Estimated by a model fitted to DFT

| Crystal | Theory | Remark | Result |
|---|---|---|---|
| SrCl2 (110)/ScAlN2 (110) [wurtzite (10-10)] interface | ML-predicted r2SCAN+rVV10 | - | work of separation per unit area 1.48 J m-2 |
| TbMg (100)/K2HgO2 (001) interface | ML-predicted r2SCAN+rVV10 | this method failed a lab check: work of separation | work of separation per unit area 2.14 J m-2 |
| W2C (101)/Mo2GaC (10-12) interface | ML-predicted r2SCAN+rVV10 | - | work of separation per unit area 4.87 J m-2 |
| Nb2Se (001)/Sr3GeO (010) interface | ML-predicted r2SCAN+rVV10 | this method failed a lab check: work of separation | work of separation per unit area 1.17 J m-2 |
| Pt (111)/WN (0001) interface | ML-predicted r2SCAN+rVV10 | - | work of separation per unit area 6.97 J m-2 |
| Os (0001)–C49-type HfSi2 (111) interface | ML-predicted r2SCAN+rVV10 | this method has passed no lab check, and failed one on pairs that react | interface separation energy 4.47 J m-2 |
| Mg (0001)/LiBr (100) interface | ML-predicted r2SCAN+rVV10 | this method failed a lab check: work of separation | work of separation per unit area 0.2 J m-2 |
| P42/mnm CrO2(110) on C2/m Hf2Te(100) | ML-predicted r2SCAN+rVV10 | - | work of separation per unit area 2.97 J m-2 |
| ZnP2 (001)/TlI (001) interface | ML-predicted r2SCAN+rVV10 | - | work of separation per unit area 0.57 J m-2 |
| Im-3m Ta(110) on Pnnm Ti2Se(110) | ML-predicted r2SCAN+rVV10 | - | work of separation per unit area 3.57 J m-2 |
| RuB2 (100)/V3S (101) interface | ML-predicted r2SCAN+rVV10 | - | work of separation per unit area 3.7 J m-2 |
| Be(0001) on LaInO3(001) (orthorhombic perovskite structure) | ML-predicted r2SCAN+rVV10 | this method failed a lab check: a work of adhesion's change between two substrates | interface separation energy 1.75 J m-2 |
| Cr3C2 (001)/VNi3 (001) interface | ML-predicted r2SCAN+rVV10 | - | work of separation per unit area 5.63 J m-2 |
| monoclinic MoO2 (10-1)/KLaTe2 (0001) interface | ML-predicted r2SCAN+rVV10 | this method failed a lab check: work of separation | work of separation per unit area 0.46 J m-2 |
| R-3m RbTbSe2(10-11) on Pna21 ZnGeN2(100) | ML-predicted r2SCAN+rVV10 | - | work of separation per unit area 0.61 J m-2 |
| ZrH2 (112)/Pd (111) interface | ML-predicted r2SCAN+rVV10 | - | work of separation per unit area 3.86 J m-2 |
| Ir (100)/NbPd3 (101) interface | ML-predicted r2SCAN+rVV10 | - | work of separation per unit area 5.74 J m-2 |
| Al (100)/GaP (110) interface | ML-predicted r2SCAN+rVV10 | this method failed a lab check: work of separation | work of separation per unit area 1.22 J m-2 |
| tetragonal MoO2 (001)/PdCoO2 (0001) interface | ML-predicted r2SCAN+rVV10 | - | work of separation per unit area 2.81 J m-2 |
| Ta5N6 (0001)/ZrB2 (10-11) interface | ML-predicted r2SCAN+rVV10 | - | work of separation per unit area 3.14 J m-2 |
| Ni3Se2 (10-11)/YPtSb (100) interface | ML-predicted r2SCAN+rVV10 | this method failed a lab check: work of separation | work of separation per unit area 1.27 J m-2 |
| Sc(0001) on ZnAl2O4(001) (spinel structure) | ML-predicted r2SCAN+rVV10 | this method failed a lab check: a work of adhesion's change between two substrates | interface separation energy 1.89 J m-2 |
| TiN (001)–B-terminated CuAl2-type Mo2B (001) interface | ML-predicted r2SCAN+rVV10 | this method has passed no lab check, and failed one on pairs that react | interface separation energy 2.23 J m-2 |
| Im-3m Mo(110) on F-43m CuI(110) | ML-predicted r2SCAN+rVV10 | this method failed a lab check: work of separation | work of separation per unit area 1.6 J m-2 |